# Surrogate-model predictions (not calculations)

[ML-r2SCAN shifted to the HSE06 gap] O₃Rb₂Te (P3̄): birefringence at 589 nm = 0.080
[ML-r2SCAN shifted to the HSE06 gap] InO₈Pu₂Ta (C2/c): birefringence at 589 nm = 0.110